Machine-learning estimates for possibly hypothetical materials:

Formula & Space group & Theory & Result \\
\hline
CsReO$_{2}$F$_{4}$ & P$\bar{4}$2$_{1}$m & ML-r²SCAN and r²SCAN+rVV10 & optical permittivity ε$_{opt}$ 2.44 \\
Lu$_{2}$Ti$_{2}$O$_{7}$ & Fd$\bar{3}$m & ML-HSE06, on the structure from r²SCAN & optical permittivity ε$_{opt}$ 5.02 \\
Na$_{3}$(H$_{2}$SO$_{4}$)(HSO$_{4}$)$_{3}$ & P1 & ML-DFT-r2SCAN & r2SCAN electronic dielectric constant 2.19 \\
CdFeBiO$_{4}$ & C2/m & ML-DFT-HSE06 & optical permittivity ε$_{opt}$ 4.96 \\
GdSiSe3 & R-3 & ML-r²SCAN+rVV10 and PBEsol+U & optical permittivity ε$_{opt}$ 7.32 \\
SrAl$_{2}$S$_{4}$ & I$\bar{4}$ & ML-DFT-HSE06 & optical permittivity ε$_{opt}$ 4.20 \\
Li2Ca2NdGaCl12 & P-1 & ML-DFT-r2SCAN & r2SCAN electronic dielectric constant 2.82 \\
Ag$_{2}$BeIn$_{2}$S$_{5}$ & I$\bar{4}$2d & ML-DFT-r2SCAN & r2SCAN electronic dielectric constant 6.26 \\
Cu2H35C25Br2N13 & P-1 & ML-DFT-HSE06 & optical permittivity ε$_{opt}$ 2.72 \\
FeCl$_{2}$·2H$_{2}$O & C2/m & ML-DFT-HSE06 & optical permittivity ε$_{opt}$ 2.76 \\
GdWO$_{4}$Br & Cc & ML-DFT-HSE06 & optical permittivity ε$_{opt}$ 3.57 \\
Na$_{2}$Ga$_{2}$Co$_{2}$AuO$_{8}$ & C2/m & ML-r²SCAN+U and HSE06 & optical permittivity ε$_{opt}$ 4.69 \\
K$_{5}$AtCl$_{4}$ & R$\bar{3}$m & ML-DFT-HSE06 & optical permittivity ε$_{opt}$ 2.49 \\
CsScSeS & R3m & ML-DFT-r2SCAN & optical permittivity ε$_{opt}$ 5.72 \\
PbSe$_{2}$ & Pa$\bar{3}$ & ML-DFT-HSE06 & optical permittivity ε$_{opt}$ 9.6 \\
C6H12N2O8 & P21/c & ML-DFT-HSE06 & optical permittivity ε$_{opt}$ 2.42 \\
SrHfSn$_{7}$B$_{2}$S$_{14}$ & Pc & ML-DFT-HSE06 & optical permittivity ε$_{opt}$ 7.74 \\
Ba$_{5}$Sr$_{2}$O$_{5}$(O$_{2}$)$_{2}$ & I4/mmm & ML-HSEsol & optical permittivity ε$_{opt}$ 3.51 \\
BeGa$_{2}$O$_{4}$ & Fd$\bar{3}$m & ML-DFT-r2SCAN & r2SCAN electronic dielectric constant 3.62 \\
KLi$_{2}$BP$_{2}$O$_{8}$ & P$\bar{1}$ & ML-DFT-r2SCAN & optical permittivity ε$_{opt}$ 2.38 \\
Na3GaF6 & R-3c & ML-DFT-r2SCAN & optical permittivity ε$_{opt}$ 1.89 \\
Bi$_{2}$As$_{7}$RhO$_{16}$ & P4/mmm & ML-DFT-r2SCAN & r2SCAN electronic dielectric constant 4.34 \\
La$_{2}$EuB$_{26}$H$_{32}$ & Immm & ML-DFT-r2SCAN & r2SCAN electronic dielectric constant 3.89 \\
AlGe$_{9}$BC$_{3}$O$_{15}$ & Pc & ML-DFT-r2SCAN & r2SCAN electronic dielectric constant 3.35 \\
KSbTe$_{2}$ & P2$_{1}$/c & ML-DFT-r2SCAN & r2SCAN electronic dielectric constant 9.3 \\
CaYAlGeO$_{6}$ & Pc & ML-DFT-r2SCAN & r2SCAN electronic dielectric constant 3.85 \\
Zn$_{2}$VO$_{3}$(AsO$_{4}$) & P2$_{1}$/c & ML-DFT-HSE06 & optical permittivity ε$_{opt}$ 3.66 \\
RhSbS & P2$_{1}$3 & ML-DFT-HSE06 & optical permittivity ε$_{opt}$ 15.8 \\
Rb$_{4}$HfS$_{4}$ & I$\bar{4}$2m & ML-DFT-r2SCAN & r2SCAN electronic dielectric constant 3.18 \\
RbNaFe$_{2}$Cl$_{8}$ & C2/m & ML-DFT-HSE06 & optical permittivity ε$_{opt}$ 2.67 \\
Hg(OB)$_{2}$·B$_{2}$O & P31c & ML-DFT-r2SCAN & optical permittivity ε$_{opt}$ 5.24 \\
Ag$_{4}$SnGe$_{2}$S$_{6}$ & P2$_{1}$/c & ML-DFT-HSE06 & optical permittivity ε$_{opt}$ 7.59 \\